ML-r²SCAN+rVV10 predicts that C12H12VN8O2 (P31m) has an electron effective mass of 12.9 m_e.